Surrogate-model predictions

* HfZrO4 (Pc), Se occupying one O site and a single Ta atom replacing Hf on neighbouring sites, an ordered alloy: surrogate HSE06 (remark: shallow levels aren't counted) transition level above valence band (+5/+3) 1.02 eV
* theta-Al2O3, defect pair of a vanadium interstitial defect and a Li interstitial defect: surrogate HSE06 (remark: shallow levels aren't counted) transition level ε(+1/0) measured from the VBM 5.42 eV